# ML estimates for possibly hypothetical materials (not calculations)

At the ML-r²SCAN+U level, MoInK2F6 in Fm-3m shows a m_h* of 2.09 m_e.